# Surrogate-model predictions for materials that may not exist

When the (100) monoclinic W₃Al₂GeMg₃ surface [C2, no. 5] is calculated with an ML model of the study of adsorption in HSE06 (starting from r²SCAN's structures), the oxygen adsorption energy calculated with the HSE06 hybrid functional is -1.70 eV.
When monoclinic GaMg₃C₆N₁₁ [C2/c, no. 15] is calculated with ML-r²SCAN, the effective mass of holes is 2.92 m₀.